Machine-learning estimates, not calculations

Calculations on the I4/mcm Fe2B(211)/I4/mcm Co2B(101) interface with surrogate r²SCAN+rVV10 yield an ideal work of separation of 4.3 J/m^2.